Crystal; Space group; Functional; Remark; Result
TcTi in contact with a-Al₂O₃; -; ML-r2SCAN meta-GGA; a learned potential made the glass; unrelaxed work of separation 3.04 J/m²
MgV₂Ga; F222; ML-r2SCAN meta-GGA; -; predicted band gap 0.00 eV